ML-r²SCAN predicts that Hf4AuSb (space group C2/m) has a 13 component of the elastic stiffness tensor in Voigt notation of 89 GPa.
ML-r²SCAN+U predicts that MnW(PO4)2 (space group P-1) has a 13 component of the elastic stiffness tensor in Voigt notation of 37 GPa.
ML-r²SCAN+rVV10 gives monoclinic K2SnO3 (space group P2_1/c, No. 14) a 13 component of the elastic stiffness tensor in Voigt notation of 29 GPa.
ML-r²SCAN+U predicts that triclinic Sr6MnIn(MoO3)6 (space group P-1, No. 2) has a 13 component of the elastic stiffness tensor in Voigt notation of 108 GPa.
ML-r²SCAN gives tetragonal TaMnNi6 (space group P4/mmm, No. 123) a 13 component of the elastic stiffness tensor in Voigt notation of 174 GPa.
ML-r²SCAN+rVV10 gives monoclinic Te3Mo2P4Se6S3 (space group C2/c, No. 15) a 13 component of the elastic stiffness tensor in Voigt notation of 10 GPa.
ML-r²SCAN predicts that tetragonal Sr6Mg2ScZn6 (space group P4/mbm, No. 127) has a 13 component of the elastic stiffness tensor in Voigt notation of 22 GPa.
ML-r²SCAN gives tetragonal Ba3CaMg4Ge8Se16 (space group I4/mmm, No. 139) a 13 component of the elastic stiffness tensor in Voigt notation of 25 GPa.
ML-r²SCAN predicts that tetragonal Gd7CrCu8Sb16 (space group P4/mmm, No. 123) has a 13 component of the elastic stiffness tensor in Voigt notation of 57 GPa.
ML-r²SCAN predicts that rhombohedral Ba8Al16Ga12Pt3Au (space group R3m, No. 160) has a 13 component of the elastic stiffness tensor in Voigt notation of 35 GPa.
ML-r²SCAN predicts that monoclinic Ge6Ti5O (space group C2/m, No. 12) has a 13 component of the elastic stiffness tensor in Voigt notation of 79 GPa.
ML-r²SCAN+rVV10 gives triclinic Tb10Fe2Br15 (space group P-1, No. 2) a 13 component of the elastic stiffness tensor in Voigt notation of 13 GPa.
ML-r²SCAN predicts that trigonal Ba10MgZn4SnGe5 (space group P-3, No. 147) has a 13 component of the elastic stiffness tensor in Voigt notation of 17 GPa.
ML-r²SCAN gives tetragonal V5WAl4 (space group P4/mmm, No. 123) a 13 component of the elastic stiffness tensor in Voigt notation of 105 GPa.
ML-r²SCAN gives trigonal MgZn4Se5 (space group P3m1, No. 156) a 13 component of the elastic stiffness tensor in Voigt notation of 36 GPa.
ML-r²SCAN+rVV10 gives monoclinic Ni2Sn5Se4S4 (space group C2/m, No. 12) a 13 component of the elastic stiffness tensor in Voigt notation of 29 GPa.
ML-r²SCAN predicts that CaY2Al9Sn4 (space group P-1) has a 13 component of the elastic stiffness tensor in Voigt notation of 45 GPa.
ML-r²SCAN+rVV10 gives La6Y7N11F3 (space group P4) a 13 component of the elastic stiffness tensor in Voigt notation of 72 GPa.
ML-r²SCAN predicts that hexagonal Zr5AgPb3 (space group P6_3/mcm, No. 193) has a 13 component of the elastic stiffness tensor in Voigt notation of 57 GPa.
ML-r²SCAN predicts that tetragonal CoNiRuPt (space group I-4m2, No. 119) has a 13 component of the elastic stiffness tensor in Voigt notation of 196 GPa.
ML-r²SCAN gives tetragonal VW4Si10 (space group I4/mmm, No. 139) a 13 component of the elastic stiffness tensor in Voigt notation of 105 GPa.
ML-r²SCAN+rVV10 gives orthorhombic Nb2Sb10Se3 (space group Fmmm, No. 69) a 13 component of the elastic stiffness tensor in Voigt notation of 25 GPa.
ML-r²SCAN predicts that orthorhombic LaAu3Sn3 (space group Pmmn, No. 59) has a 13 component of the elastic stiffness tensor in Voigt notation of 68 GPa.
ML-r²SCAN predicts that tetragonal SrMg4Sn2 (space group P4_2/mnm, No. 136) has a 13 component of the elastic stiffness tensor in Voigt notation of 26 GPa.